Properties predicted by machine learning for real and hypothetical materials (not first-principles results):

| Crystal | System | Functional | Remark | Formation energy with the Fermi level at midgap [eV] |
|---|---|---|---|---|
| double perovskite NiMnIn2O6 | vacancy on the manganese sublattice, growth conditions most conducive to defect formation | ML-r²SCAN with HSE06 band edges | further charges may be stable | 4.93 |